Compound  Space group  Case  Theory  Remark  Charge-state transition level (+/0) referenced to the VBM [eV]
monoclinic Eu2(CN2)Br2  C2/m  neodymium incorporated on the bromine sublattice  ML-r²SCAN with HSE06 band edges  further charges may be stable; 4f levels left out  1.74